crystalline Ta₃ZrN₄/HfSiO₄ interface, interfacial oxygen 2 nm⁻² by ML-r²SCAN (remark: a learned potential made the glass; this method failed a lab check) -> effective work function 5.41 eV
ScAl₃ (111) [Pm-3m]/GeO₂ (100) [P4₂/mnm] stack by ML-r2SCAN+rVV10 with HSE06 band edges (remark: this method failed a lab check) -> electron barrier -0.12 eV